ML-r²SCAN predicts that Ba2Ca4In12SiSn2Ge9 (P63mc) has a predicted VBM–CBM gap of 0.00 eV.

ML-r²SCAN gives BiGa2Hf4Sb2 (Pmmm) a predicted VBM–CBM gap of 0.00 eV.

ML-r²SCAN+rVV10 gives SnLa2O5 (P42) a predicted VBM–CBM gap of 3.18 eV.

ML-r²SCAN gives Pt14NiV (P4/mmm) a predicted VBM–CBM gap of 0.00 eV.

ML-r²SCAN predicts that NpScO3 (Pnma) has a predicted VBM–CBM gap of 1.55 eV.

ML-r²SCAN gives PtBa6O5 (C2/m) a predicted VBM–CBM gap of 2.51 eV.

ML-r²SCAN+rVV10 gives Ge4Te2SeS (Fmm2) a predicted VBM–CBM gap of 0.12 eV.

ML-r²SCAN+rVV10 gives VAsN2S2 (P-4) a predicted VBM–CBM gap of 0.87 eV.